Machine-learning estimates for materials that may not exist

[ML-HSE06 + SOC] Ga0.0625Al0.9375As/In0.1875Al0.0625Ga0.75As0.5Sb0.5 heterojunction, strained to InP (001) (remark: this method failed a lab check): band offset VBM(Al0.9375Ga0.0625As) − VBM(In0.1875Al0.0625Ga0.75As0.5Sb0.5) = -0.8 eV
[ML-r2SCAN] Ca2LaSbO6 (space group P2_1/c), 300 K: kL (no isotope scattering) = 2.2 W/m·K
[ML-r²SCAN+rVV10] Au2SiS3 (space group P-1), (11-1) surface: E_vac − E_VBM = 6.1 eV
[ML-HSE06 + SOC] GaSb0.625P0.375/GaAs heterojunction, strained to Al0.4375Ga0.5625P (110) (remark: this method failed a lab check): band offset VBM(GaP0.375Sb0.625) − VBM(GaAs) = 0.7 eV
[ML-HSE06 + SOC] Si/Si0.65625Ge0.28125Sn0.0625 heterojunction, strained to Ge0.9Sn0.1 (001) (remark: this method failed a lab check): band offset VBM(Si) − VBM(Si0.65625Ge0.28125Sn0.0625) = -0.2 eV
[ML-r2SCAN] (110) Ti5C4 surface (space group I4/m): electron work function = 3.4 eV
[ML-PBEsol+U] MgV4Fe3Ni6O8F22 (space group P1): clamped-ion dielectric permittivity ε(∞) = 3.5
[ML-r²SCAN+rVV10 with HSE06 band edges] monolayer WS2 on Rh(100) (remark: this method failed a lab check): n-type barrier height = 1.0 eV